Machine-learning estimates, not calculations

Crystal & Theory & Remark & Work of separation [J/m²] \\
\hline
magnesium (10-10) [P6_3/mmc] on a titanium carbide (100) [Fm-3m] substrate & surrogate r2SCAN+rVV10 & - & 1.7 \\
I-42d AgInSe2(110) on Pmmn CrSBr(001) & surrogate r2SCAN+rVV10 & - & 0.2 \\
rhodium (110) [Fm-3m] on an antimony triiodide (01-12) [R-3] substrate & surrogate r2SCAN+rVV10 & this method failed a lab check: work of separation & 2 \\
Pnma Bi2S3(100) on I-42d CuGaSe2(101) & surrogate r2SCAN+rVV10 & - & 0.3 \\
ditantalum nitride (0001) [P-31m] on a neodymium aluminate (0001) [R-3c] substrate & surrogate r2SCAN+rVV10 & this method failed a lab check: work of separation & 2.3 \\
copper disulfide (100) [Pa-3] on a Ba2ZnO3 (001) [C2/c] substrate & surrogate r2SCAN+rVV10 & this method failed a lab check: work of separation & 0.6 \\
AgMg(110) on HfSi2(101) (C49 structure) & surrogate r2SCAN+rVV10 & this method has passed no lab check, and failed one on pairs that react & 2 \\
zirconium monotelluride (10-11) [P-6m2] on a calcium hydride (100) [Pnma] substrate & surrogate r2SCAN+rVV10 & this method failed a lab check: work of separation & 1.7 \\
strontium metasilicate (100) [C2/c] on an indium arsenide (110) [F-43m] substrate & surrogate r2SCAN+rVV10 & - & 0.6 \\
silver oxide (110) [Pn-3m] on a lead titanate (100) [P4mm] substrate & surrogate r2SCAN+rVV10 & - & 1.7 \\
silver (111) [Fm-3m] on a Cu2SnTe3 (101) [Imm2] substrate & surrogate r2SCAN+rVV10 & - & 1.1 \\
AlInAs2 (100) [P-4m2] [zincblende (110)] on a phosphorus pentoxide (100) [Pnma] substrate & surrogate r2SCAN+rVV10 & - & 0.3 \\